## amorphous Ga0.8Nb0.2O1.7–3C-SiC interface
ML-r²SCAN with hybrid band edges results
remark: a learned potential made the glass; this method failed a lab check
electron barrier: 0.63 eV

## amorphous Zn0.9Hf0.1O1.1–InAs interface
ML-r²SCAN with hybrid band edges results
remark: a learned potential made the glass; this method failed a lab check
electron barrier: 1.16 eV